Machine-learning estimates, not calculations

When the nearest-neighbour configuration of Zn on the Y sublattice and the N_i defect in bixbyite Y2O3 is calculated with surrogate HSE06, the stabilization energy of the pair in Zn_Y(-1) + N_i(-1) → Zn_Y–N_i(-2) is 0.38 eV. When the Mg-on-Ga substitution immediately neighbouring interstitial Mn in cubic GaP is calculated with ML-HSE06, the binding energy for Mg_Ga(-1) + Mn_i(0) → Mg_Ga–Mn_i(-1) is 0.23 eV. We ran ML-predicted HSE06 on a single C atom replacing O paired with a single O vacancy at nearest-neighbour distance in rock-salt MgO and found that its binding energy when E_F lies at mid-gap is 0.91 eV. When the Mo_Si-N_i pair in Si2N2O in Cmc21 is calculated with ML-estimated HSE06, the pair binding energy (Mo_Si(+2) + N_i(0) → Mo_Si–N_i(+2)) is 0.47 eV. When the P_Ga-Be_i pair in wurtzite GaN in P63mc is calculated with ML-estimated HSE06 (remark: shallow levels aren't counted), the transition level below conduction band (+4/+2) is 1.61 eV. When a nearest-neighbor pair of fluorine in place of one oxygen atom and a B_Ga substitution in β-Ga2O3 is calculated with surrogate HSE06, the binding energy for B_Ga(0) + F_O(+1) → B_Ga–F_O(+1) is 0.49 eV. When carbon replacing a silicon atom paired with calcium at a carbon site in 4H-SiC is calculated with estimated HSE06, the pair binding energy for a Fermi level at the conduction band's bottom is 1.94 eV. We ran ML-predicted HSE06 on a complex of Ti at a Ge site and a C interstitial in α-Ge and found that its neutral complex dissociation energy is 0.63 eV. When the 0 state of interstitial B in GaSb (zinc-blende) is calculated with ML-estimated r2SCAN, the migration barrier is 0.66 eV. We ran surrogate HSE06 on interstitial Mn adjacent to the N_C substitutional defect in diamond and found that its complex binding energy, N_C(0) + Mn_i(+1) → N_C–Mn_i(+1) is 2.96 eV. We ran surrogate HSE06 on interstitial H with H at an interstitial site as its nearest neighbour in rutile GeO2 in P42/mnm and found that its pair binding energy at total charge 0 is 0.23 eV. When C on Be's site next to a vacancy of Be in wurtzite BeO is calculated with surrogate HSE06 (remark: shallow levels aren't counted), the 0/-2 ionization level above the VBM is 6.37 eV. We ran surrogate HSE06 on the 1NN complex of a single Sn atom replacing Si with one Be atom in place of a host Si atom in zircon-type HfSiO4 and found that its complex binding energy, Be_Si(-1) + Sn_Si(0) → Be_Si–Sn_Si(-1) is 0.24 eV. We ran ML-estimated HSE06 on interstitial Fe with an extra H atom between lattice sites as its nearest neighbour in bixbyite Sc2O3 and found that its binding energy (attraction positive) for Fe_i(0) + H_i(+1) → Fe_i–H_i(+1) is 0.75 eV. When the Ge_Al substitutional defect immediately neighbouring Cl on the O sublattice in α-Al2O3 in R-3c is calculated with ML-HSE06, the fixed-charge binding energy for Cl_O(-1) + Ge_Al(-1) → Cl_O–Ge_Al(-2) is 2.17 eV. When interstitial Au diffusion in YOF in R-3m (rhombohedral, charge +1) is calculated with surrogate r2SCAN, the migration barrier is 1.31 eV. We ran estimated HSE06 on carbon in place of one silicon atom next to an extra, interstitial germanium atom in SiGe, ordered as zinc blende (the real alloy is random) (remark: shallow levels aren't counted) and found that its energy of the +2/0 transition above the valence band top is 0.43 eV. We ran ML-HSE06 on a Zr atom occupying a Si site paired with a N atom at an interstitial site in low quartz (SiO2) and found that its energy lowering upon pairing, Zr_Si(0) + N_i(+1) → Zr_Si–N_i(+1) is 0.49 eV. When vacancy-assisted Br on O sites (with V_O) [+1] in rhombohedral LiTaO3 is calculated with surrogate r2SCAN, the migration energy is 3.49 eV. We ran estimated HSE06 on an interstitial O atom and one Y atom in place of a host Hf atom on neighbouring sites in monoclinic HfO2 and found that its binding energy (positive if they attract) (Y_Hf(0) + O_i(+2) → Y_Hf–O_i(+2)) is 0.72 eV. When B on the Hf sublattice directly beside the Te-on-O substitution in HfZrO4 in Pc (an ordered alloy) is calculated with surrogate HSE06 (remark: shallow levels aren't counted), the +1/-1 level, VBM-referenced is 2.43 eV. When the Hf_B-C_i complex in bulk hexagonal BN is calculated with ML-estimated HSE06 (remark: shallow levels aren't counted), the ε(+2/+1) − E_V is 0.63 eV. We ran ML-predicted HSE06 on a complex of zirconium replacing a gallium atom and a N_i interstitial in zinc-blende GaAs in F-43m (remark: shallow levels aren't counted) and found that its (+1/0) level measured from the valence band maximum is 0.21 eV. We ran ML-predicted HSE06 on the Cl_O-Cu_i complex in zircon-type ZrSiO4 (remark: shallow levels aren't counted) and found that its +2/0 ionization level above the VBM is 4.87 eV. When Mn on Al's site next to Sc on Al's site in wurtzite AlN in P63mc is calculated with ML-predicted HSE06 (remark: shallow levels aren't counted), the transition level for +1/0 relative to the VBM is 1.3 eV. When the C_Mo–V_Mo complex in bcc Mo is calculated with ML-estimated r2SCAN, the long-range migration barrier is 1.42 eV. When interstitial Pd atoms carrying total charge +3 in LaAlO3 in R-3c (rhombohedral) is calculated with ML-r2SCAN, the activation energy for migration is 1.96 eV. When Pd substituting for Si next to Pt substituting for Si in silicon is calculated with estimated HSE06, the equilibrium binding energy at the conduction band's bottom is 1.02 eV. We ran ML-HSE06 on substitutional tantalum on the silicon sublattice beside substitutional tin on the silicon sublattice in β-Si3N4 (remark: shallow levels aren't counted) and found that its +1/-1 level, VBM-referenced is 3.5 eV. We ran surrogate HSE06 on the interstitial Cu atom, q = +1 in YF3 in Pnma (orthorhombic) and found that its long-range migration barrier is 1.14 eV. We ran ML-predicted r2SCAN on N on interstitial sites, q = +1 in ZnTe (zinc-blende) and found that its energy barrier for diffusion (excluding formation) is 0.81 eV. We ran ML-estimated HSE06 on interstitial C in the +4 charge state in Cu2O in Pn-3m (cuprite) and found that its rate-limiting migration barrier is 1.17 eV.